Within ML-DFT-r2SCAN, the silver chromium oxide Ag₂Cr₂O₇ in P1̄, No. 2 is found to have an intensity of the strongest IR band of 2051 km/mol.